Output of a DFT surrogate for possibly hypothetical materials (not calculations).

When the (100) surface of Ni2MgCa2 (space group Immm, orthorhombic) is calculated with ML-DFT (r2SCAN), the E_surf is 0.86 J/m^2.
When the Cu vacancy (V_Cu) in TaCu3S4 (space group Pmn21, orthorhombic) is calculated with ML-r2SCAN with HSE06 band edges (remark: further charges may be stable), the (0/-) defect level above the top of the valence band is 0.05 eV.
We ran ML-hybrid DFT (HSE06) on Zn on Al's site in Al2SiO5 (space group Pnma) (remark: further charges may be stable) and found that its (0/-) defect level above the top of the valence band is 1.30 eV.
When ZrB2 on Si(100), with interfacial H is calculated with ML-DFT (r2SCAN), the interface energy per unit area is 1.94 J/m^2.
When the (001) surface of RuBiO4 (space group P21/c, monoclinic) (from the bulk band edges) is calculated with ML-hybrid DFT (HSE06), the ionization energy is 6.09 eV.
When YNi4Ge2 (space group P42/mnm) is calculated with ML-hybrid DFT (HSE06), the estimated bandgap energy is 0.00 eV.
When IrIn3La8 (space group P-3m1, trigonal) is calculated with ML-DFT (r2SCAN), the estimated bandgap energy is 0.00 eV.
We ran ML-r2SCAN+rVV10 with HSE06 band edges on LiI(110) (Fm-3m) on top of Ca3WO6(10-1) (P21/c) and found that its VBM of the film relative to the substrate is 1.42 eV.
We ran ML-hybrid DFT (HSE06) on the (10-12) surface of Nb3ScSe6 (space group P63/mcm, hexagonal) (from the bulk band edges) and found that its ionization energy is 4.74 eV.
We ran ML-HSE06+SOC on ZnS0.6875Te0.3125/Al0.75Ga0.25As0.375P0.625 on In0.5Al0.5P(001) (remark: this method failed a lab check) and found that its CBM of the second layer relative to the first layer is -0.12 eV.
We ran ML-DFT (r2SCAN) on NbPtSi on InGaAs2(110) and found that its interface energy per unit area is 1.19 J/m^2.
When InMgNa4As3 (space group P21/c, monoclinic) is calculated with ML-DFT (r2SCAN), the incompressibility is 32.7 GPa.
We ran ML-r2SCAN+U on Ti5Mn3Er3Mg5O24 (space group P1, triclinic) and found that its effective hole mass is 9.8 m_e.
When PtNi2Al2Mn2Zr (space group R3m, rhombohedral) is calculated with ML-DFT (r2SCAN), the plasma frequency ωp is 3.63 eV.
We ran ML-DFT (r2SCAN) on a-LaGaON (24.3 at.% La, 19.1 at.% Ga, 39.6 at.% O and 17 at.% N) (remark: a learned potential made the glass) and found that its estimated Eg including tail states is 2.64 eV.
We ran an ML model of a dielectric-dependent hybrid+SOC on Ba0.5Pb0.5Hf0.25Sn0.75O3/BaHf0.25Ge0.75O3 on Sr0.5Pb0.5HfO3(001) (remark: this method failed a lab check) and found that its CBM of the second layer relative to the first layer is -1.17 eV.